Properties predicted by machine learning for possibly hypothetical materials (not first-principles results).

interface of β-AlGa₀.₇₅In₀.₂₅O₃ with β-In₀.₅Al₀.₅GaO₃, coherently strained to (001)-oriented β-AlIn₀.₂₅Ga₀.₇₅O₃
functional: an ML model of a dielectric-dependent hybrid + SOC
remark: this method failed a lab check
band offset VBM(first layer) − VBM(second layer): -0.39 eV

1L-HfS₂/HfTe₂ interface
functional: ML-r2SCAN+rVV10
unrelaxed work of adhesion: 0.22 J/m²

TaB/CdS (10-10) interface
functional: ML-r2SCAN with HSE06 band edges
remark: this method failed a lab check
n-type Schottky barrier height: 0.16 eV

1L-MoSSe (Se side down)/NbSe₂ interface
functional: ML-r2SCAN+rVV10
unrelaxed work of adhesion: 0.32 J/m²

amorphous N₅₇H₁₈B₁₄Al₁₁ (density 2.051 g/cm³)
functional: ML-DFT (r2SCAN)
remark: a learned potential made the glass
static k value: 6.46

1L-α-In₂Se₃ (octahedral In down)/Zn (10-10) interface
functional: ML-r2SCAN+rVV10
unrelaxed work of adhesion: 0.52 J/m²

ordered MgSe₀.₂₅Te₀.₇₅ [Pmn2₁]
functional: ML-hybrid DFT (HSE06)
high-frequency dielectric constant: 4.84

BaBiInO₄ [Pca2₁]
functional: ML-DFT (r2SCAN)
mh*: 2.22 m_0

interface of SrHfO₃ with KNbO₃, coherently strained to (001)-oriented SrSnO₃
functional: an ML model of a dielectric-dependent hybrid + SOC
remark: this method failed a lab check
band offset CBM(second layer) − CBM(first layer): -3.02 eV

Mo3AlC2 [P63/mmc], Al and Mo on each other's sites, charge: 0
functional: ML-DFT (r2SCAN)
defect formation energy E_form of a closely spaced antisite pair: 1.59 eV

V₂RuSi [Ama2], interstitial Si diffusion, path: the easiest
functional: ML-r2SCAN on a learned potential's paths
migration energy: 0.96 eV

Fe(110) on Ti2N(110) (anti-rutile structure)
functional: ML-r2SCAN+rVV10
remark: this method failed a lab check
work of separation (WoS): 3.57 J/m²

La₃Nd₂Tc₅O₂₀ [C2/m]
functional: ML-DFT (r2SCAN)
bulk elastic modulus: 157 GPa

Mn₅Co₄Ni₆Te₁₅ [Cmmm]
functional: ML-hybrid DFT (HSE06)
estimated bandgap energy: 0.00 eV

USe2I2 [P-1]
functional: ML-hybrid DFT (HSE06)
estimated bandgap energy: 2.01 eV

Ag₃TlF₆ [P31c]
functional: ML-r2SCAN+rVV10
estimated bandgap energy: 0.35 eV

Ba₂In₂Te₃Se [I4₁/acd], at 300 kelvin
functional: ML-r2SCAN+rVV10
monoisotopic lattice thermal conductivity: 0.59 W/m-K

Fd-3m Bi2Ir2O7(100) on Pnma TlF3(010)
functional: ML-r2SCAN+rVV10 with HSE06 band edges
remark: this method failed a lab check
n-type Schottky barrier height: -0.54 eV

BaSr2CrSb2O11 [P-1]
functional: ML-DFT (r2SCAN)
shear modulus: 29.7 GPa

Ag₂YAlTe₄ [I-4]
functional: ML-DFT (r2SCAN)
electronic contribution to the dielectric constant from r2SCAN: 7.16

BaSiO₃ (001) (P2₁2₁2₁) on FeS₂ (100) (Pa-3)
functional: ML-r2SCAN+rVV10 with HSE06 band edges
band offset VBM(film) − VBM(substrate): -1.30 eV

NbPd₃/InAlAs₂ (001) interface
functional: ML-DFT (r2SCAN)
interface energy: 0.51 J/m²

MnO₂ (manganese(IV) oxide) [P4₂/mnm], (210) surface plane
functional: ML-DFT (PBEsol)
specific surface energy: 1.57 J/m²

amorphous Ge96Ta4 oxynitride with 12% N
functional: ML-DFT (r2SCAN)
remark: a learned potential made the glass
formation energy: -1.93 eV per atom